formula & space group & theory & mean sound speed [km/s] \\
\hline
BaPr3MgCr4F25 & P21 & ML-r²SCAN+U & 2.9 \\
NiPt6In & P4/mmm & ML-r²SCAN & 2.2 \\
C5H4MnN2O5 & C2/c, #15 & ML-r²SCAN+rVV10 & 2.5 \\
strontium molybdenum silicide (Sr2Mo3Si4) & P2_1/c, #14 & ML-r²SCAN & 4.1 \\
intermetallic YZr & Pnma, #62 & ML-r²SCAN & 2.8 \\
BaY2Mg2C3 & P21/m & ML-r²SCAN & 2.9 \\
InPaON2 & P2/c & ML-r²SCAN & 3.0 \\
magnesium cobalt selenide (MgCo2Se4) & Fd-3m, #227 & ML-r²SCAN & 2.8 \\
intermetallic BaAgIn2Sn & I4mm, #107 & ML-r²SCAN & 2.0 \\
strontium nickel titanium oxide (Sr4NiTi3O12) & Im-3m, #229 & ML-r²SCAN & 5.2 \\
Zr4Al3Si & Pmm2 & ML-r²SCAN & 4.2 \\
chromium germanide (Cr8Ge) & I4/mmm, #139 & ML-r²SCAN & 4.2 \\
Na3 P4 Pm3 S18 Sb2 & P-1, #2 & ML-r²SCAN & 2.2 \\
Cu3 Nb1 Se3 Si1 & R3m, #160 & ML-r²SCAN & 2.6 \\
HfZr5P5 & C2/m & ML-r²SCAN & 3.9 \\
intermetallic MnRhGa & P6_3/mmc, #194 & ML-r²SCAN & 2.8 \\